Rough figures, taken from calculations and perturbed at random

Calculations on Ge on Al's site next to interstitial H in wurtzite AlN (P63mc) with approximate HSE06 yield an E_bind (positive means attraction) for E_F at midgap of -0.62 eV. Calculations on C on N's site next to Li on Ga's site in wurtzite GaN (P63mc) with approximate HSE06 (remark: C_N–Li_Ga can rearrange into a lower defect) yield an E_bind (positive means attraction) for C_N[-1] + Li_Ga[-1] -> (C_N–Li_Ga)[-2] of 0.18 eV. Calculations on the Si-Cu pair (Si_Hf–Cuᵢ) in monoclinic HfO₂ (P2₁/c) with approximate HSE06 yield an E_bind (positive means attraction) for Si_Hf[0] + Cuᵢ[+1] -> (Si_Hf–Cuᵢ)[+1] of 1.28 eV. Calculations on the As-C pair (As_Si–C_Si) in diamond cubic Si (Fd3̄m) with approximate HSE06 yield an E_bind (positive means attraction) for As_Si[+1] + C_Si[0] -> (As_Si–C_Si)[+1] of -0.58 eV.